Estimated by a model fitted to DFT

rutile GeO2, complex formed by a substitutional Ta impurity at the Ge site and a vanadium interstitial defect by surrogate HSE06 hybrid DFT (remark: shallow levels aren't counted) -> transition level above valence band (+2/+1) 2.98 eV
Si, Ag_Si-P_Si complex by estimated HSE06 hybrid DFT (remark: shallow levels aren't counted) -> transition level above valence band (+1/0) 0.31 eV
wurtzite GaN [P63mc], Sn on Ga's site next to interstitial O by ML-HSE06 hybrid DFT (remark: shallow levels aren't counted) -> transition level above valence band (+1/-1) 2.06 eV
cubic C [Fd-3m], Ge_C-Fe_i complex by ML-estimated HSE06 hybrid DFT (remark: shallow levels aren't counted) -> transition level above valence band (0/-1) 4.38 eV